# Machine-learning estimates for possibly hypothetical materials (not calculations)

ML-r2SCANh predicts that CsTa₂Sn₂P₂H₁₂F₅ (space group P2₁2₁2₁, #19) has an electronic permittivity of 3.16.
ML-HSE predicts that ScGa₂CON (space group R-3m, #166) has an electronic permittivity of 6.51.
ML-r2SCAN and r2SCAN+rVV10 predicts that RbNb₂(SbO₄)₂(OH)·4H₂O (space group Pba2, #32) has an electronic permittivity of 3.48.
ML-HSE gives NiZrSnO₆ (space group P2₁2₁2, #18) an electronic permittivity of 6.32.